Surrogate-model predictions

According to ML-estimated r2SCAN+rVV10, P42/mnm RuO2(110) on Fm-3m NaF(100) (remark: this method failed a lab check: work of separation) has a work of separation W_sep of 0.67 J/m².
At the ML-estimated r2SCAN+rVV10 level, a RbSmO₂(0001)/AlN(0001)B stack shows a work of separation W_sep of 0.9 J/m².
According to ML-estimated r2SCAN+rVV10, a Rh(111)/t-ZrO₂(101) stack (remark: this method failed a lab check: work of separation) has a work of separation W_sep of 1.59 J/m².
At the ML-estimated r2SCAN+rVV10 level, an YGa₂(10-11)/BaCu₂Se₂(100) stack (remark: this method failed a lab check: work of separation) shows a work of separation W_sep of 2 J/m².
According to ML-estimated r2SCAN+rVV10, the Cr(110)/rutile-structured GeO₂(100) interface (remark: this method failed a lab check: a work of adhesion's change between two substrates) has a work of separation W_sep of 3.62 J/m².
According to ML-estimated r2SCAN+rVV10, Fm-3m LiH(100) on P4/nmm BiOCl(001) has a work of separation W_sep of 0.35 J/m².
At the ML-estimated r2SCAN+rVV10 level, a LaRu₂(111)/ThNi₂(0001) stack shows a work of separation W_sep of 3.22 J/m².
According to ML-estimated r2SCAN+rVV10, a V₃Si(100)/Li(100) stack has a work of separation W_sep of 2.04 J/m².
According to ML-estimated r2SCAN+rVV10, a TiCoSb(110)/CaSe(100) stack has a work of separation W_sep of 0.85 J/m².
At the ML-estimated r2SCAN+rVV10 level, an AgScO₂(01-12)/BaTiF₆(10-10) stack shows a work of separation W_sep of 0.67 J/m².
At the ML-estimated r2SCAN+rVV10 level, a NaMgF₃(001)/cubic ZnS(110) stack shows a work of separation W_sep of 0.76 J/m².
According to ML-estimated r2SCAN+rVV10, a NbIr(100)/tetragonal PbTiO₃(100) stack (remark: this method failed a lab check: work of separation) has a work of separation W_sep of 2.81 J/m².
At the ML-estimated r2SCAN+rVV10 level, a Cu₃Au(111)/HfS₃(001) stack (remark: this method failed a lab check: work of separation) shows a work of separation W_sep of 0.7 J/m².
According to ML-estimated r2SCAN+rVV10, Im-3m K(111) on P63/mcm Ti5Si3(0001) has a work of separation W_sep of 1.09 J/m².
According to ML-estimated r2SCAN+rVV10, I41/a SrMoO4(001) on F-43m ZnSe(100) has a work of separation W_sep of 0.76 J/m².
At the ML-estimated r2SCAN+rVV10 level, a ThP(100)/BeTe(100) stack (remark: this method failed a lab check: work of separation) shows a work of separation W_sep of 1.49 J/m².
At the ML-estimated r2SCAN+rVV10 level, an Ir₄Si₅(001)/YPd₃(100) stack shows a work of separation W_sep of 4.24 J/m².
According to ML-estimated r2SCAN+rVV10, a LiO(0001)/TlBr(110) stack has a work of separation W_sep of 0.82 J/m².
According to ML-estimated r2SCAN+rVV10, I4/mmm Pa(110) on P4/nmm HfSiS(001) has a work of separation W_sep of 1.92 J/m².
At the ML-estimated r2SCAN+rVV10 level, a TiGa₃(001)/Mn₂Au(001) stack shows a work of separation W_sep of 2.89 J/m².
According to ML-estimated r2SCAN+rVV10, Pd(111) on CoSi(001) (FeSi structure) (remark: this method has passed no lab check, and failed one on pairs that react) has a work of separation W_sep of 3.81 J/m².
At the ML-estimated r2SCAN+rVV10 level, a Nb₃Ge(100)/Mo(110) stack shows a work of separation W_sep of 4.48 J/m².
At the ML-estimated r2SCAN+rVV10 level, a Ti₃Ge(110)/W₂C(111) stack shows a work of separation W_sep of 4.25 J/m².
At the ML-estimated r2SCAN+rVV10 level, P63/mmc Ti2AlC(0001) on Pm-3m LaZn(110) shows a work of separation W_sep of 2.84 J/m².
According to ML-estimated r2SCAN+rVV10, a SnF₃(100)/TmOI(001) stack has a work of separation W_sep of 0.16 J/m².
According to ML-estimated r2SCAN+rVV10, a HoRh(100)/Ti₂AlN(0001) stack has a work of separation W_sep of 4.7 J/m².
At the ML-estimated r2SCAN+rVV10 level, a Hf(10-10)/WSi₂(110) stack shows a work of separation W_sep of 4.12 J/m².
According to ML-estimated r2SCAN+rVV10, a SnF₃(111)/NbBO₄(100) stack has a work of separation W_sep of 0.68 J/m².
According to ML-estimated r2SCAN+rVV10, P6/mmm MgB2(10-11) on Fm-3m KCl(100) (remark: this method failed a lab check: work of separation) has a work of separation W_sep of 0.42 J/m².
At the ML-estimated r2SCAN+rVV10 level, a Ta₂Ni(110)/CrSBr(001) stack (remark: this method failed a lab check: work of separation) shows a work of separation W_sep of 0.82 J/m².
At the ML-estimated r2SCAN+rVV10 level, Fm-3m Al(100) on R-3m PtTe(0001) shows a work of separation W_sep of 0.87 J/m².
According to ML-estimated r2SCAN+rVV10, a Pt(111)/Na₃Sb(10-10) stack (remark: this method failed a lab check: work of separation) has a work of separation W_sep of 1.48 J/m².